Estimated by a model fitted to DFT

ML-r²SCAN+rVV10 run on CoGa(111) (Pm-3m) on top of Ti3InN(111) (Pm-3m) finished: interfacial work of separation = 4.41 J/m^2
ML-r²SCAN+rVV10 run on trinickel silicide (110) (Pm-3m) on top of silica(10-11) (P3221) (remark: this method failed a lab check: work of separation) finished: interfacial work of separation = 2.5 J/m^2
ML-r²SCAN+rVV10 run on Zr2Ni(101) (I4/mcm) on top of TaNi2(001) (I4/mmm) finished: interfacial work of separation = 4.39 J/m^2
ML-r²SCAN+rVV10 run on Ta(110) on LaInO3(100) (orthorhombic perovskite structure) (remark: this method failed a lab check: a work of adhesion's change between two substrates) finished: interfacial work of separation = 3.19 J/m^2
ML-r²SCAN+rVV10 run on lithium(110) (Im-3m) on top of HfMo2(111) (Fd-3m) finished: interfacial work of separation = 2.43 J/m^2
ML-r²SCAN+rVV10 run on tantalum dioxide (100) (P42/mnm) on top of zinc cyanamide (110) (I-42d) (remark: this method failed a lab check: work of separation) finished: interfacial work of separation = 0.96 J/m^2
ML-r²SCAN+rVV10 run on lead titanate (100) (Pm-3m) on top of barium iodide (100) (Pnma) finished: interfacial work of separation = 0.36 J/m^2
ML-r²SCAN+rVV10 run on P-6m2 MoC(10-10) on Cmc21 BaZnF4(010) (remark: this method failed a lab check: work of separation) finished: interfacial work of separation = 0.44 J/m^2
ML-r²SCAN+rVV10 run on Mo2GaC(10-10) (P63/mmc) on top of LaRu2(110) (Fd-3m) finished: interfacial work of separation = 3.14 J/m^2
ML-r²SCAN+rVV10 run on palladium monogermanide (011) (Pnma) on top of palladium(100) (Fm-3m) finished: interfacial work of separation = 3.43 J/m^2
ML-r²SCAN+rVV10 run on niobium disilicide (0001) (P6222) on top of zirconium disulfide (0001) (P-3m1) (remark: this method failed a lab check: work of separation) finished: interfacial work of separation = 0.88 J/m^2
ML-r²SCAN+rVV10 run on gallium(001) (Cmce) on top of vanadium monoboride (001) (Cmcm) finished: interfacial work of separation = 3.33 J/m^2
ML-r²SCAN+rVV10 run on calcium sulfide (100) (Fm-3m) on top of magnesium cyanamide (01-12) (R-3m) finished: interfacial work of separation = 0.38 J/m^2
ML-r²SCAN+rVV10 run on zirconium disilicide (010) (Cmcm) on top of copper aluminum disulfide (110) (I-42d) (remark: this method failed a lab check: work of separation) finished: interfacial work of separation = 1.89 J/m^2
ML-r²SCAN+rVV10 run on Y3Ge5(011) (Fdd2) on top of Si3Ge(110) (P-4m2) [diamond structure (100)] (remark: this method failed a lab check: work of separation) finished: interfacial work of separation = 2.14 J/m^2
ML-r²SCAN+rVV10 run on Nb21S8(100) (I4/m) on top of lead(100) (Fm-3m) finished: interfacial work of separation = 1.78 J/m^2
ML-r²SCAN+rVV10 run on tungsten carbide (11-20) (P-6m2) on top of TmAu(111) (Pm-3m) finished: interfacial work of separation = 3.41 J/m^2
ML-r²SCAN+rVV10 run on Ti2AlC(0001) (P63/mmc) on top of bismuth vanadate (010) (C2/c) (remark: this method failed a lab check: work of separation) finished: interfacial work of separation = 3.97 J/m^2
ML-r²SCAN+rVV10 run on ThIr5(0001) (P6/mmm) on top of ditantalum silicide (112) (I4/mcm) finished: interfacial work of separation = 6.63 J/m^2
ML-r²SCAN+rVV10 run on magnesium(10-11) (P63/mmc) on top of tungsten diphosphide (021) (Cmc21) finished: interfacial work of separation = 1.98 J/m^2
ML-r²SCAN+rVV10 run on ScRh3(100) (Pm-3m) on top of polonium(100) (Pm-3m) finished: interfacial work of separation = 2.3 J/m^2
ML-r²SCAN+rVV10 run on tantalum(110) (Im-3m) on top of niobium phosphide (103) (I41md) finished: interfacial work of separation = 4.46 J/m^2
ML-r²SCAN+rVV10 run on I4/mmm TiAl3(101) on P6/mmm SrPd5(0001) finished: interfacial work of separation = 4.68 J/m^2
ML-r²SCAN+rVV10 run on SrHg(110) (Pm-3m) on top of Ti5Se4(100) (I4/m) finished: interfacial work of separation = 1.01 J/m^2